{"formula": "Ca3Y2S6", "sg": "Cmcm", "case": "interstitial Y", "xc": "ML-HSE06", "remark": "further charges may be stable", "transition level above valence band (+1/0) [eV]": 2.57}
{"formula": "MgCdSi2P4", "sg": "I-4", "case": "Ho on Cd's site", "xc": "ML-r2SCAN with HSE06 band edges", "remark": "further charges may be stable; 4f levels left out", "transition level above valence band (+1/0) [eV]": 2.04}
{"formula": "GeO2", "sg": "Pbcn", "case": "F on O's site", "xc": "ML-HSE06", "remark": "further charges may be stable", "transition level above valence band (+1/0) [eV]": 3.99}
{"formula": "Gd1 Hf1 K1 O4", "sg": "Pbcm", "case": "missing O atom", "xc": "ML-r2SCAN with HSE06 band edges", "remark": "further charges may be stable", "transition level above valence band (+1/0) [eV]": 4.12}
{"formula": "B6 Ge1 Na1", "sg": "Imma", "case": "interstitial H", "xc": "ML-HSE06", "remark": "further charges may be stable", "transition level above valence band (+1/0) [eV]": 2.10}
{"formula": "BaNbSbO6", "sg": "P-31c", "case": "Ti on Nb's site", "xc": "ML-HSE06", "remark": "further charges may be stable", "transition level above valence band (+1/0) [eV]": 0.94}
{"formula": "Ba1 O4 Rh2", "sg": "P-3m1", "case": "N-on-O substitution", "xc": "ML-r2SCAN with HSE06 band edges", "remark": "further charges may be stable", "transition level above valence band (+1/0) [eV]": 0.40}
{"formula": "thorium oxide selenide", "sg": "P4/nmm", "case": "N-on-Se substitution", "xc": "ML-DD-RSH-CAM", "remark": "further charges may be stable", "transition level above valence band (+1/0) [eV]": 0.47}